A fitted model's guesses for materials that may not exist (not first-principles results):

Formula	Space group	Functional	Result
Ba2MnSe3(010) surface	#15	ML-r2SCAN+U	E − E_VBM of occupied surface states 0.273 eV
KScGa3BiO8	#166	ML-DFT (r2SCAN)	electron effective mass in the ab plane 0.55 m_e
Ca3Tm2Cd10Hg5	#123	ML-DFT (r2SCAN)	total density of states (TDOS) at E_F 0.399 per eV per atom
CaAsBi	#63	ML-r2SCAN+rVV10	lowest Drude plasma frequency 1.49 eV
Sr3SbAs	#221	ML-r2SCAN+rVV10	estimated V(∂E_g^dir/∂V) -0.82 eV
Y4Cu3Ga	#25	ML-DFT (r2SCAN)	resistivity–mean free path product (ρλ) 18.3 ×10⁻¹⁶ Ω m²
CaNiF4	#140	ML-r2SCAN+U	atomic volume 12.2 Å^3/atom
SbMg2MnO6	#63	ML-r2SCAN+U shifted to the HSE06 gap	589 nm absorption coefficient due to k-conserving transitions 0.0 per μm